Machine-learning estimates, not calculations

When tetragonal InGaSb$_2$(100) [zincblende (110)]/orthorhombic distrontium silicide (100) is calculated with ML-r2SCAN+rVV10, the work of separation is 1.12 J/m². When tetragonal yttrium tetraboride (001)/tetragonal zirconium dihydride (112) is calculated with ML-r2SCAN+rVV10, the work of separation is 3.66 J/m². We ran ML-r2SCAN+rVV10 on orthorhombic SrSn(111)/cubic niobium nitride (100) and found that its work of separation is 1.11 J/m². When rhombohedral bismuth(0001)/rhombohedral strontium nitride iodide (10$\bar{1}$4) is calculated with ML-r2SCAN+rVV10 (remark: this method failed a lab check: work of separation), the work of separation is 0.4 J/m². When cubic protactinium nitride (100)/cubic gadolinium titanate (110) is calculated with ML-r2SCAN+rVV10 (remark: this method failed a lab check: work of separation), the work of separation is 2.07 J/m². When tetragonal Mo$_5$Ge$_3$(100)/cubic Bi$_{12}$GeO$_{20}$(100) is calculated with ML-r2SCAN+rVV10 (remark: this method failed a lab check: work of separation), the work of separation is 1.67 J/m². We ran ML-r2SCAN+rVV10 on P63/mmc Ru(0001) on I4/mmm Dy2O2Te(101) (remark: this method failed a lab check: work of separation) and found that its work of separation is 1.66 J/m². We ran ML-r2SCAN+rVV10 on hexagonal PtSb(10$\bar{1}$0)/hexagonal Ti$_2$InN(0001) and found that its work of separation is 3.5 J/m². We ran ML-r2SCAN+rVV10 on C2/c Al2Ge2O7(110) on P-3m1 MgBe2N2(0001) and found that its work of separation is 1.23 J/m². We ran ML-r2SCAN+rVV10 on P63/mmc Zr(0001) on R-3m PdCoO2(0001) and found that its work of separation is 6.15 J/m². We ran ML-r2SCAN+rVV10 on Pm-3m YB6(111) on Pm-3m ThRh3(100) and found that its work of separation is 3.98 J/m². We ran ML-r2SCAN+rVV10 on cubic tantalum(110)/cubic Pd$_{16}$S$_7$(110) and found that its work of separation is 4.36 J/m². When tetragonal TaNi$_2$(001)/tetragonal protactinium(101) is calculated with ML-r2SCAN+rVV10, the work of separation is 4.75 J/m². When hexagonal Mo$_2$GaC(0001)/tetragonal VNi$_3$(101) is calculated with ML-r2SCAN+rVV10, the work of separation is 5.49 J/m². We ran ML-r2SCAN+rVV10 on trigonal tantalum hemicarbide (01$\bar{1}$1)/orthorhombic Ti$_3$B$_4$(001) and found that its work of separation is 4.08 J/m². When cubic Ti$_3$AlC(110)/cubic TiPtSn(110) is calculated with ML-r2SCAN+rVV10 (remark: this method failed a lab check: work of separation), the work of separation is 3.86 J/m². When the interface between palladium(111) and Zr-terminated calcium zirconate (010) (orthorhombic perovskite structure) is calculated with ML-r2SCAN+rVV10 (remark: this method failed a lab check: a work of adhesion's change between two substrates), the work of separation is 1.49 J/m². We ran ML-r2SCAN+rVV10 on hexagonal thulium(0001)/titanium dioxide (101) [I4$_1$/amd] (remark: this method failed a lab check: work of separation) and found that its work of separation is 3.07 J/m². When hexagonal vanadium aluminum carbide (0001)/cubic palladium diarsenide (111) is calculated with ML-r2SCAN+rVV10, the work of separation is 3.75 J/m². When cubic lithium telluride (110)/cubic boron nitride (110) is calculated with ML-r2SCAN+rVV10, the work of separation is 0.4 J/m². When tetragonal copper dialuminide (110)/hexagonal iron monostannide (20$\bar{2}$1) is calculated with ML-r2SCAN+rVV10, the work of separation is 2.06 J/m². When tetragonal zirconia(001)/cubic sodium fluoride (100) is calculated with ML-r2SCAN+rVV10, the work of separation is 0.59 J/m². We ran ML-r2SCAN+rVV10 on the interface between vanadium(110) and zinc fluoride (100) (rutile structure) (remark: this method has passed no lab check, and failed one on pairs that react) and found that its work of separation is 2.57 J/m². When monoclinic tantalum ditelluride (20$\bar{1}$)/cubic lutetium monosulfide (100) is calculated with ML-r2SCAN+rVV10, the work of separation is 0.98 J/m².